Approximate values: calculated results with some random noise added.

The upper bound for the barrier height of long-range 3-D migration that approximate DFT-r2SCAN assigns to Br hopping between interstitial positions in fluorite-type calcium fluoride (q=-1) is about 0.48 eV.
The (1 0 0) in-plane migration barrier (upper bound) for diffusion of Al-site Be via Al vacancies in θ-aluminum oxide (q=-4) (remark: The guest and the vacancy have formal charges of one sign, so they may repel, and be kept together only by the definition), according to approximate DFT-r2SCAN, is 2.52 eV.
Evaluating the (0 0 1) in-plane migration barrier (upper bound) for Mn migration by the interstitial mechanism in InGaZnO4 (P2/m, ordered crystalline, charge +3, unpaired electrons: 4) (remark: In r2SCAN a form with the displaced host atom further from the guest, or the host further rearranged, lies up to 0.1 eV below the lowest compact form) with approximate DFT-r2SCAN gives 1.4 eV.
The approximate DFT-r2SCAN number for the upper bound for the barrier height of long-range 3-D migration of diffusion of Ta-site In via Ta vacancies in WC-type tantalum mononitride is about 4.8 eV.
Using approximate DFT-r2SCAN, we find that the (2 0 1̄) in-plane migration barrier (upper bound) for Cu hopping between interstitial positions in β-gallium(III) oxide (q=+1) is 1.4 eV.
Evaluating the upper bound for the barrier height of long-range 3-D migration for diffusion of S-site Se via S vacancies in bulk 2H-molybdenum disulphide (q=0) (remark: At the highest saddle the closed shell isn't the lowest electronic state; If the spin changes on the way, to 2 unpaired electrons, the barrier in r2SCAN could be as low as 2.49 eV; If the spin changes on the way, to 2 unpaired electrons, the barrier in HSE06 could be as low as 2.41 eV) with approximate DFT-r2SCAN gives about 5.2 eV.
Entry for diffusion of O-site N via O vacancies in hexagonal lanthana (q=+1): approximate DFT-r2SCAN upper bound for the barrier height of long-range 3-D migration = 0.9 eV.
